Rough figures, taken from calculations and perturbed at random

sapphire (Al₂O₃), Cl–vacancy defect pair (Cl(O)–V(Al))
functional: approximate DFT-HSE06
remark: Cl_O–v_Al can rearrange into a lower defect; v_Al can rearrange into a lower defect
association energy (neutral defects, energy released on pairing): 10.25 eV

wurtzite GaN (space group P63mc), vacancy of Ga next to a vacancy of N
functional: approximate DFT-HSE06
association energy (V(Ga)³⁻ + V(N)¹⁺ → (V(Ga)-V(N))²⁻, energy released on pairing): 3.4 eV

monoclinic ZrO₂ (space group #14), Ta–O defect pair (Ta(Zr)–Oᵢ)
functional: approximate DFT-HSE06
association energy (neutral defects, energy released on pairing): 2.03 eV

4H-SiC (space group #186), Si-site vanadium neighboring a native C interstitial
functional: approximate DFT-HSE06
association energy (vanadium(Si)¹⁻ + Cᵢ⁰ → (vanadium(Si)-Cᵢ)¹⁻, energy released on pairing): 2.44 eV

diamond-cubic Ge (space group Fd-3m), P on Ge's site next to a vacancy of Ge
functional: approximate DFT-HSE06
charge-state transition level (2−/3−) under the CBM: -0.18 eV

HfZrO4 (space group Pc), Y on Hf's site, an ordered alloy
functional: approximate DFT-HSE06
charge-state transition level (0/1−) referenced to the VBM: 0.31 eV

rhombohedral LaAlO3 (space group R-3c), Hf on Al's site next to a vacancy of La
functional: approximate DFT-HSE06
remark: the host may rearrange around Hf_Al–v_La(0)
charge-state transition level (0/1−) referenced to the VBM: 0.44 eV

MgO (space group #225), interstitial Sb (Sbᵢ) diffusion, rock-salt, charge state +5
functional: approximate DFT-r2SCAN
remark: 1 of the search's elastic bands or relaxations gave no result, which could hide a lower path; In r2SCAN another form that isn't compact lies up to 0.5 eV below the one that the barrier counts from
migration barrier in all three dimensions: 4.22 eV

InGaZnO₄ (space group #10), interstitial Si (Siᵢ) diffusion, ordered crystalline, charge state +4
functional: approximate DFT-r2SCAN
remark: In r2SCAN a form with the displaced host atom further from the guest, or the host further rearranged, lies up to 0.4 eV below the lowest compact form
E_m along [0 1 0]: 1.74 eV

wurtzite BeO (space group #186), B–Li defect pair (B(Be)–Li(Be))
functional: approximate DFT-HSE06
remark: B_Be–Li_Be(-6) can rearrange into a lower defect; some electrons of B_Be–Li_Be(-6) may be the host's own; B_Be–Li_Be(-6) may not be converged; B_Be(-4) can rearrange into a lower defect; B_Be(-4) may not be converged
association energy (B(Be)⁴⁻ + Li(Be)¹⁻ + e⁻ → (B(Be)-Li(Be))⁶⁻, energy released on pairing): -2.13 eV

diamond cubic Si (space group #227), Al–Cu defect pair (Al(Si)–Cuᵢ)
functional: approximate DFT-HSE06
association energy (neutral defects, energy released on pairing): 1.3 eV

wurtzite AlN, aluminum–nitrogen divacancy (V(Al)–V(N))
functional: approximate DFT-HSE06
remark: at or just beyond a band edge in HSE06
charge-state transition level (2−/3−) referenced to the VBM: 6.16 eV

β-Ga₂O₃, F–H defect pair (F(O)–Hᵢ)
functional: approximate DFT-HSE06
association energy (neutral defects, energy released on pairing): -0.43 eV

h-BN, Be–Be defect pair (Be(B)–Be(B))
functional: approximate DFT-HSE06
charge-state transition level (1+/0) referenced to the VBM: 0 eV

hexagonal La₂O₃, Ge–Si defect pair (Ge(La)–Si(La))
functional: approximate DFT-HSE06
association energy (neutral defects, energy released on pairing): 2.4 eV

monoclinic HfO₂ (space group #14), In–Sn defect pair (In(Hf)–Sn(Hf))
functional: approximate DFT-HSE06
association energy (In(Hf)⁰ + Sn(Hf)⁰ → (In(Hf)-Sn(Hf))⁰, energy released on pairing): 0.21 eV

In2O3 (space group Ia-3), Ag migration by the interstitial mechanism, bixbyite, charge +1
functional: approximate DFT-HSE06
migration barrier in all three dimensions: 1.34 eV

tetragonal GeO₂, F–vacancy defect pair (F(O)–V(Ge))
functional: approximate DFT-HSE06
remark: the host may rearrange around F_O–v_Ge(0); F_O–v_Ge can rearrange into a lower defect; v_Ge(0) can rearrange into a lower defect; the host may rearrange around v_Ge(0); v_Ge can rearrange into a lower defect
association energy (neutral defects, energy released on pairing): 3.91 eV